A fitted model's guesses for known or invented materials (not calculations)

[ML-r2SCAN meta-GGA] BaCaSn2O6 [Pmn21], neutral Ca vacancy, Ca-rich: formation energy = 10.19 eV
[ML-r2SCAN meta-GGA] Fe3Mn3O8 [C2/m], neutral O vacancy, O-rich: formation energy = 4.02 eV
[ML-r2SCAN meta-GGA] Cr2S3 [P2_1/m], V_S[0] center, sulfur chemical potential at its upper limit: formation energy = 2.80 eV
[ML-r2SCAN meta-GGA] HgCr2O7 [P32], neutral O vacancy, O-rich: formation energy = 1.69 eV
[ML-r2SCAN meta-GGA] AgAlSnS4 [P4_322], V_S[0] center, sulfur chemical potential at its upper limit: formation energy = 2.03 eV
[ML-r2SCAN meta-GGA] ordered CdSe0.5S0.5 [P3m1], V_Cd[0] center, cadmium chemical potential at its upper limit: formation energy = 3.76 eV
[ML-r2SCAN meta-GGA] TlIn5Zr2(BO3)8 [R-3], V_O[0] center, oxygen chemical potential at its upper limit: formation energy = 5.68 eV
[ML-r²SCAN+U] FeVO4 [C2/m], neutral Fe vacancy, Fe-rich: formation energy = 7.58 eV
[ML-DFT (PBEsol)] BiAl2N3 [Cmc2_1], V_N[0] center, nitrogen chemical potential at its upper limit: formation energy = 2.55 eV
[ML-r2SCAN meta-GGA] Mg6PtBi2 [P-62m], neutral Pt vacancy, Pt-rich: formation energy = 2.64 eV
[ML-r2SCAN meta-GGA] TlNdHf2S6 [P-31m], V_S[0] center, sulfur chemical potential at its upper limit: formation energy = 4.26 eV
[ML-r2SCAN meta-GGA] Tm2HfLu [Cmcm], neutral Hf vacancy, Hf-rich: formation energy = 1.95 eV
[ML-r2SCAN meta-GGA] Na2MgZnP2 [R3m], neutral Na vacancy, Na-rich: formation energy = 1.74 eV
[ML-r2SCAN meta-GGA] TlGa7O12 [P-1], V_O[0] center, oxygen chemical potential at its upper limit: formation energy = 2.72 eV
[ML-r²SCAN+rVV10] Al2AsN [P-4m2], V_As[0] center, arsenic chemical potential at its upper limit: formation energy = 3.06 eV
[ML-r2SCAN meta-GGA] Bi2Cu2O5 [C2/c], neutral O vacancy, O-rich: formation energy = 2.27 eV
[ML-r2SCAN meta-GGA] LiHgSn2 [P-3m1], neutral Sn vacancy, Sn-rich: formation energy = 0.57 eV
[ML-r2SCAN meta-GGA] Ni2RhGa [Imm2], V_Rh[0] center, rhodium chemical potential at its upper limit: formation energy = 1.20 eV
[ML-r2SCAN meta-GGA] TiNiAs [Pnma], V_As[0] center, arsenic chemical potential at its upper limit: formation energy = 3.23 eV
[ML-r²SCAN+rVV10] Cs2HgSe [Fm-3m], V_Se[0] center, selenium chemical potential at its upper limit: formation energy = 3.77 eV
[ML-r2SCAN meta-GGA] BaCdPF [P4/nmm], V_Cd[0] center, cadmium chemical potential at its upper limit: formation energy = 2.20 eV
[ML-r2SCAN meta-GGA] CaCu2O3 [Cmmm], V_O[0] center, oxygen chemical potential at its upper limit: formation energy = 2.56 eV
[ML-r2SCAN meta-GGA] GaAs2O6 [P6_3], V_O[0] center, oxygen chemical potential at its upper limit: formation energy = 2.21 eV
[ML-r2SCAN meta-GGA] Cu7C3 [Pnma], neutral Cu vacancy, Cu-rich: formation energy = 0.47 eV
[ML-r2SCAN meta-GGA] YHf3Mg9 [R32], V_Y[0] center, yttrium chemical potential at its upper limit: formation energy = 2.25 eV
[ML-r2SCAN meta-GGA] Li2Ni5O9 [P1], V_Ni[0] center, nickel chemical potential at its upper limit: formation energy = 4.01 eV
[ML-r2SCAN meta-GGA] Hf3Nb2Co3MoS4 [Fddd], V_Hf[0] center, hafnium chemical potential at its upper limit: formation energy = 3.23 eV
[ML-r2SCAN meta-GGA] Pd4PtIr3O14 [R-3m], V_Pd[0] center, palladium chemical potential at its upper limit: formation energy = 2.10 eV
[ML-r2SCAN meta-GGA] Li2Zr2Rh2TlSb [P-1], V_Zr[0] center, zirconium chemical potential at its upper limit: formation energy = 2.96 eV
[ML-r²SCAN+rVV10] Tl2GeS4 [P21/c], neutral Ge vacancy, Ge-rich: formation energy = 2.64 eV
[ML-HSE06 hybrid DFT] Sr2MgSi2O7 [P-42_1m], V_O[0] center, oxygen chemical potential at its upper limit: formation energy = 5.75 eV
[ML-r2SCAN meta-GGA] AlNa3V8O16 [P-4m2], v_O[0] center, oxygen chemical potential at its upper limit: formation energy = 5.29 eV